Values estimated by a neural network for possibly hypothetical materials (not simulated directly)

(12-38)-oriented Zn2HfTaRu4 surface (space group No. 166) | ML-r²SCAN | work function Φ: 4.18 eV
U3NiRu2Al3 (space group P-62m) | ML-r²SCAN | K0: 127 GPa
Zn5H9N3S (space group No. 2) | ML-r²SCAN+rVV10 | K0: 24.4 GPa
Pd(110) on BaSiF6(11-20) | ML-r²SCAN+rVV10 (remark: this method failed a lab check) | interface separation energy: 0.49 J/m²